Crystal, Symmetry, System, Functional, Remark, Result
Li4MgN3H3, Imm2, -, ML-evGW0, -, estimated band gap 5.12 eV
N6PtGa, P4/mmm, (112) surface, ML-DFT (r2SCAN), -, electron work function 4.77 eV
In0.25Ga0.75As0.1875Sb0.8125–AlGaSb (12.5% Al) heterointerface on GaSb(001), -, -, ML-HSE06 with spin–orbit coupling, this method failed a lab check, E_c(Al0.125Ga0.875Sb) - E_c(In0.25Ga0.75As0.1875Sb0.8125) 0.37 eV
ZrNi, Pmma, (111) surface, ML-DFT (r2SCAN), -, electron work function 3.79 eV
lithium gallosilicate bromide sodalite (Li4Ga3Si3O12Br), -, -, ML-DFT (r2SCAN), -, shear modulus μ 31.8 GPa
PdHf2Sb, P42/mmc, (210) surface, ML-DFT (r2SCAN), -, surface energy per unit area 1.39 J/m²
Si (110) contacted by W5Si3, -, -, ML-DFT (r2SCAN), -, interface energy E_int 1.42 J/m²
VNi8MoW, P-6m2, "nickel vacancy migration, path: the easiest", ML-r2SCAN on a learned potential's paths, -, migration energy 1.29 eV
Ba0.5Sr0.5HfO3/CaHf0.25Sn0.75O3 on NdScO3(001), -, -, an ML model of a dielectric-dependent hybrid with spin–orbit coupling, this method failed a lab check, E_v(Ba0.5Sr0.5HfO3) - E_v(CaHf0.25Sn0.75O3) 0.19 eV
CsCuZn12Ru2, P-62m, -, ML-r2SCAN+rVV10, -, shear modulus μ 21.6 GPa
La4PtO2, Cmcm, (010) surface, ML-DFT (r2SCAN), -, surface energy per unit area 0.76 J/m²
LiMgP, F-43m, -, ML-DFT (r2SCAN), -, formation energy from the elements -0.88 eV per atom
YIn4Bi3O12, P21/c, -, ML-hybrid DFT (HSE06), -, estimated band gap 4.11 eV
In6Ga2Sn, C2/m, -, ML-DFT (r2SCAN), -, estimated band gap 0.00 eV
amorphous P0.77Si0.19La0.04O2.37, -, -, ML-r2SCAN+rVV10, a learned potential made the glass, E 55 GPa
BaScTe2F, P4/mmm, -, "ML-r2SCAN, quasi-harmonic to first order", -, average linear CTE at room temperature (r2SCAN) 15.4 10⁻⁶/K